According to ML-r²SCAN, silicon strontium titanium oxide glass (Sr/(Si+Sr+Ti) = 0.14, Ti/(Si+Sr+Ti) = 0.08) (remark: a learned potential made the glass) has a DC dielectric constant of 5.88.
According to ML-r²SCAN, amorphous Zr53Ti26Y21 oxide (remark: a learned potential made the glass) has a DC dielectric constant of 23.8.
At the ML-r²SCAN level, Co–Si–B glass (11 at.% Co, 84 at.% Si and 5 at.% B, mass density 2.374 g cm⁻³) (remark: a learned potential made the glass) shows a DC dielectric constant of 19.1.
According to ML-r²SCAN, amorphous Zn37Ga25Ir23Co15 oxide (remark: a learned potential made the glass) has a DC dielectric constant of 13.4.
At the ML-r²SCAN level, SiBaWOx glass (Si:Ba:W = 63:21:16) (remark: a learned potential made the glass) shows a DC dielectric constant of 7.08.
At the ML-r²SCAN level, NbSiBaTiOx glass (Nb:Si:Ba:Ti = 56:15:15:14) (remark: a learned potential made the glass) shows a DC dielectric constant of 18.3.
According to ML-r²SCAN, SiC glass (atomic ratio Si:C = 62:38, mass density 2.569 g cm⁻³) (remark: a learned potential made the glass) has a DC dielectric constant of 15.8.
According to ML-r²SCAN, lutetium yttrium oxide glass (Lu₀.₉₃Y₀.₀₇O₁.₅) (remark: a learned potential made the glass) has a DC dielectric constant of 15.4.
At the ML-r²SCAN level, amorphous Sn64Si20Hf13Ga3 oxide (remark: a learned potential made the glass) shows a DC dielectric constant of 12.7.
According to ML-r²SCAN, LaTiSiOx glass (La:Ti:Si = 50:33:17) (remark: a learned potential made the glass) has a DC dielectric constant of 20.5.
According to ML-r²SCAN, amorphous Si80Ga13B7 oxynitride with 26% N (remark: a learned potential made the glass) has a DC dielectric constant of 5.40.
According to ML-r²SCAN, Ge–Te–Se glass (58 at.% Ge, 22 at.% Te and 20 at.% Se) (remark: a learned potential made the glass) has a DC dielectric constant of 25.8.
At the ML-r²SCAN level, amorphous Zn49W30Ge17In4 oxide (remark: a learned potential made the glass) shows a DC dielectric constant of 11.2.
According to ML-r²SCAN, SiSrAlOx glass (Si:Sr:Al = 50:30:20) (remark: a learned potential made the glass) has a DC dielectric constant of 7.6.
According to ML-r²SCAN, ZrHfTaOx glass (Zr:Hf:Ta = 67:20:13) (remark: a learned potential made the glass) has a DC dielectric constant of 22.6.
According to ML-r²SCAN, KBYOx glass (K:B:Y = 52:32:16) (remark: a learned potential made the glass) has a DC dielectric constant of 8.7.
At the ML-r²SCAN level, LaAlTiOx glass (La:Al:Ti = 42:35:23) (remark: a learned potential made the glass) shows a DC dielectric constant of 18.6.
According to ML-r²SCAN, amorphous Hf71Si19Al10 oxide (remark: a learned potential made the glass) has a DC dielectric constant of 14.3.
At the ML-r²SCAN level, amorphous Si39Te29Sb32 (remark: a learned potential made the glass) shows a DC dielectric constant of 20.9.
At the ML-r²SCAN level, amorphous N47Zr28Si25 oxide (remark: a learned potential made the glass) shows a DC dielectric constant of 9.4.
According to ML-r²SCAN, silicon titanium oxide glass (Ti/(Si+Ti) = 0.48) (remark: a learned potential made the glass) has a DC dielectric constant of 9.0.
At the ML-r²SCAN level, amorphous Ni53Ge36Ti11 oxide (remark: a learned potential made the glass) shows a DC dielectric constant of 11.3.
At the ML-r²SCAN level, Ge–Si–Te–Se glass (21 at.% Ge, 27 at.% Si, 46 at.% Te and 6 at.% Se) (remark: a learned potential made the glass) shows a DC dielectric constant of 14.8.
At the ML-r²SCAN level, AlBGeOx glass (Al:B:Ge = 51:33:16) (remark: a learned potential made the glass) shows a DC dielectric constant of 6.72.